Machine-learning estimates, not calculations

estimated r²SCAN+rVV10 gives CuAu(101) on ZnWO4(010) (wolframite structure) (remark: this method failed a lab check: a work of adhesion's change between two substrates) a separation work of 0.76 J/m².

estimated r²SCAN+rVV10 predicts that KErTe2(10-14) on top of AlAs(110) has an ideal work of separation (W_sep) of 0.5 J/m².

estimated r²SCAN+rVV10 gives Pd4S(100) on top of hexagonal Co(0001) an ideal work of separation (W_sep) of 3.26 J/m².

estimated r²SCAN+rVV10 gives I-42d ZnSnSb2(110) on P42/mnm MgH2(110) an ideal work of separation (W_sep) of 0.72 J/m².

estimated r²SCAN+rVV10 predicts that Fm-3m Au(100) on Fd-3m YPt2(111) has an ideal work of separation (W_sep) of 3.34 J/m².

estimated r²SCAN+rVV10 predicts that LaMg(110) on top of Ta2Se3(10-1) has an ideal work of separation (W_sep) of 1.53 J/m².

estimated r²SCAN+rVV10 gives AuZn(110) on top of ZnF2(110) (remark: this method failed a lab check: work of separation) an ideal work of separation (W_sep) of 0.62 J/m².

estimated r²SCAN+rVV10 predicts that Ni3Ge(100) on top of TaB2(10-12) has an ideal work of separation (W_sep) of 5.26 J/m².

estimated r²SCAN+rVV10 gives TiGe2(111) on top of V3Sn(100) an ideal work of separation (W_sep) of 3.36 J/m².

estimated r²SCAN+rVV10 gives ThS2(100) on top of LiI(100) an ideal work of separation (W_sep) of 0.37 J/m².

estimated r²SCAN+rVV10 gives Sb2TeSe2(0001) on top of Gd3BiO3(20-1) an ideal work of separation (W_sep) of 1.23 J/m².

estimated r²SCAN+rVV10 gives I41md NbP(101) on P-3m1 ZrSe2(0001) (remark: this method failed a lab check: work of separation) an ideal work of separation (W_sep) of 0.5 J/m².